O10 P2 Pb2 Sr1 in P-1, neutral Sr vacancy, Sr-rich by ML-r2SCAN meta-GGA → formation energy 11.93 eV